Machine-learning estimates, not calculations

Q: What does ML-predicted r2SCAN+rVV10 give for Pd7Se4(010) on a WN(10-10) substrate?
A: The work of separation is 1.4 J/m2.

Task: estimate the ML-predicted r2SCAN+rVV10 result for P4/nmm BaHBr(001) on Fm-3m Rb2O(100).
Answer: work of separation 0.2 J/m2